Calculated results with some random noise added

approximate DFT-HSE06 predicts that Sc on Hf's site next to Ti on Hf's site in monoclinic HfO2 (space group P21/c) has an acceptor ionization energy (0/-) of 0.57 eV.

approximate DFT-HSE06 gives a C substitutional on As neighboring an As vacancy defect in AlAs an ε(2+/0) − Ev of 0.71 eV.

approximate DFT-HSE06 predicts that the S–vacancy pair in diamond (C) has an acceptor ionization energy (0/-) of 3.69 eV.

approximate DFT-HSE06 gives a C substitutional on O neighboring a Ga substitutional on Si in α-quartz SiO2 (space group No. 154) (remark: C_O–Ga_Si(+1) has rearranged away from the named sites; C_O–Ga_Si can rearrange into a lower defect) an ε(+/0) − Ev of 3.53 eV.

approximate DFT-HSE06 gives P on Si's site next to a vacancy of Si in 4H-SiC (space group P63mc) (remark: P_Si–v_Si can rearrange into a lower defect) an acceptor ionization energy (0/-) of 1.41 eV.

approximate DFT-HSE06 gives a nitrogen–silicon divacancy in Si2N2O (space group No. 36) (remark: v_N–v_Si can rearrange into a lower defect) an ε(2+/+) − Ev of 0.24 eV.

approximate DFT-HSE06 predicts that a Ta substitutional on Hf neighboring an Y substitutional on Zr in ordered Hf0.5Zr0.5O2 (space group No. 7) (an ordered alloy) has an acceptor ionization energy (0/-) of 5.06 eV.

approximate DFT-HSE06 predicts that Ca on Ga's site next to Ca on Ga's site in wurtzite GaN (space group P63mc) has an ε(-/2-) − Ev of 1.41 eV.

approximate DFT-HSE06 gives a Cl substitutional on O neighboring an O vacancy defect in alpha-Al2O3 (space group No. 167) an ε(+/0) − Ev of 6.57 eV.

approximate DFT-HSE06 predicts that a Be substitutional on Ga neighboring a Ti substitutional on Ga in beta-Ga2O3 (space group No. 12) has an acceptor ionization energy (0/-) of 3.53 eV.

approximate DFT-HSE06 gives an O substitutional on P neighboring a Ga vacancy defect in GaP an ε(-/2-) − Ev of 0.99 eV.

approximate DFT-HSE06 gives Zn on Si's site next to interstitial Cu in diamond cubic Si (space group Fd-3m) an acceptor ionization energy (0/-) of 0.43 eV.

approximate DFT-HSE06 predicts that an In substitutional on Ga neighboring a Si substitutional on As in GaAs (remark: In_Ga–Si_As(0) may not be converged) has an acceptor ionization energy (0/-) of -0.02 eV.

approximate DFT-HSE06 gives a Cl substitutional on O neighboring a Cu substitutional on Zn in ZnO an ε(+/0) − Ev of 1.87 eV.

approximate DFT-HSE06 predicts that a Zn vacancy defect in ZnTe has an acceptor ionization energy (0/-) of 0.35 eV.

approximate DFT-HSE06 predicts that Sc on Al's site next to Ti on Al's site in wurtzite AlN (space group P63mc) has an ε(+/0) − Ev of 4.37 eV.